# Approximate values from a learned model for known or invented materials (not simulated directly)

C5H7ClNO4PZn (P21/c) was studied in ML-r²SCAN+rVV10, where its estimated band gap equals 3.88 eV.
Within ML-HSE06 + SOC, the In0.375Al0.25Ga0.375As0.375Sb0.625/In0.3125Al0.4375Ga0.25As heterojunction on In0.375Al0.625As(001) (remark: this method failed a lab check) is found to have an electron barrier from the first layer into the second of -0.16 eV.
Within ML-r²SCAN+rVV10, Si–Ca–Mg–O–N glass (22.8 at.% Si, 10.4 at.% Ca, 6.8 at.% Mg, 53.9 at.% O and 6 at.% N) (remark: a learned potential made the glass) is found to have a formation energy of -2.90 eV/atom.
Within ML-r²SCAN+rVV10 with HSE06 band edges, F-43m SiC(110) on Fm-3m LiF(100), fit 2 is found to have a valence offset (film less substrate) of 5.26 eV.